{"compound": "tetragonal CrRh₆Ir", "space_group": "P4/mmm", "system": "pair of Cr_Rh and Rh_Cr antisite defects, charge: 0", "method": "ML-DFT-r2SCAN", "total energy change on exchanging the positions of two nearby atoms [eV]": 0.21}
{"compound": "Sb3AsO6", "space_group": "P21", "system": "O and As on each other's sites, charge: 0", "method": "ML-r2SCAN+rVV10", "total energy change on exchanging the positions of two nearby atoms [eV]": 4.96}